Machine-learning estimates for real and hypothetical materials

AuAg2Mg [#166] | ML-r2SCAN meta-GGA | plasma energy ħω_p: 8.01 eV
Sc3As2Se [#71] | ML-r2SCAN meta-GGA | r2SCAN plasma frequency: 4.11 eV
PtCu2Mg3Y3 [#189] | ML-r2SCAN meta-GGA | plasma energy ħω_p: 3.76 eV
Sn13Ni8Fe2Tl2Ho2 [#1] | ML-r2SCAN meta-GGA | plasma energy ħω_p: 2.13 eV
Al2GaMn [#123] | ML-r2SCAN meta-GGA | plasma energy ħω_p: 5.27 eV
Rh2ZrSi [Pnma] | ML-r2SCAN meta-GGA | plasma energy ħω_p: 2.70 eV
Ag3Cu3Zn4Mg5Y9 [#216] | ML-r2SCAN meta-GGA | plasma energy ħω_p: 2.03 eV
Ti2Fe [#12] | ML-r2SCAN meta-GGA | plasma energy ħω_p: 2.91 eV
Sn2AlNb5 [#140] | ML-r2SCAN meta-GGA | plasma energy ħω_p: 2.66 eV
GaIn2La6 [#189] | ML-r2SCAN meta-GGA | plasma energy ħω_p: 1.84 eV
Be2IrCo [#225] | ML-r2SCAN meta-GGA | plasma energy ħω_p: 6.83 eV
Ni2ZnS4 [#227] | ML-r2SCAN meta-GGA | plasma energy ħω_p: 2.22 eV
VCrGa2Sn2Rh6 [P-3m1] | ML-r2SCAN meta-GGA | plasma energy ħω_p: 2.36 eV
Cu2NiTh [#166] | ML-r2SCAN, from the Fermi surface | average plasma frequency: 3.76 eV
La4Mg7SiPd6 [Pm] | ML-r2SCAN meta-GGA | plasma energy ħω_p: 2.75 eV
Sr2LaTlSi2Ni3 [#51] | ML-r2SCAN meta-GGA | plasma energy ħω_p: 2.94 eV
Ni35Zn14Al7LaBa5 [#21] | ML-r2SCAN meta-GGA | plasma energy ħω_p: 2.53 eV
Ir6PdLa2B [#166] | ML-r2SCAN meta-GGA | plasma energy ħω_p: 3.15 eV
NbV2Al [P4/mmm] | ML-r2SCAN meta-GGA | plasma energy ħω_p: 2.44 eV
SrNi9B2Ir3Os2 [#99] | ML-r2SCAN meta-GGA | plasma energy ħω_p: 3.01 eV
SrMg3GaCu4Ge2 [I4mm] | ML-r2SCAN meta-GGA | plasma energy ħω_p: 5.09 eV
Ag4CaP2 [#166] | ML-r2SCAN meta-GGA | plasma energy ħω_p: 1.57 eV
Cr3Ta4 [#191] | ML-r2SCAN meta-GGA | plasma energy ħω_p: 3.69 eV
GaMgSr2 [#5] | ML-r2SCAN meta-GGA | plasma energy ħω_p: 2.42 eV
MgCu6OF11 [#69] | ML-r2SCAN meta-GGA | plasma energy ħω_p: 0.52 eV
Pt5Ni6Mn [#65] | ML-r2SCAN meta-GGA | plasma energy ħω_p: 5.43 eV
ordered AgIn0.5Al0.5 [#123] | ML-r2SCAN meta-GGA | plasma energy ħω_p: 8.10 eV
La3Al4Ge [I4/mcm] | ML-r2SCAN meta-GGA | plasma energy ħω_p: 2.20 eV
VN (vanadium mononitride) [#187] | ML-r2SCAN, from the Fermi surface | average plasma frequency: 1.44 eV
W2TiB2 [#127] | ML-r2SCAN meta-GGA | plasma energy ħω_p: 3.21 eV
In7Sc3Mg3Y3Ba6 [#139] | ML-r2SCAN meta-GGA | plasma energy ħω_p: 1.61 eV
In9Ir4Y11 [#65] | ML-r2SCAN meta-GGA | r2SCAN plasma frequency: 2.81 eV